Predictions of a model fitted to DFT for possibly hypothetical materials (not calculations)

ML-r2SCAN+rVV10 run on La3InS2 (Immm), (010) surface finished: E_surf = 0.8 J/m2